# A fitted model's guesses (not simulated directly)

Formula & Symmetry & Functional & Remark & Result \\
\hline
Rh5CoNb2 & Pbam & ML-r²SCAN & - & estimated electronic band gap 0.0 eV \\
Fm-3m LiF(100) on I41/amd ScVO4(101) & - & ML-r2SCAN+rVV10 & this method failed a lab check & ideal work of separation 0.6 J/m2 \\
AuAgPdZr & Pmn2_1 & ML-r²SCAN & - & Drude plasma frequency 3.7 eV \\
WNiCd2O6 & P2_1 & ML-r2SCAN+U and HSE06 & - & high-frequency dielectric constant 4.9 \\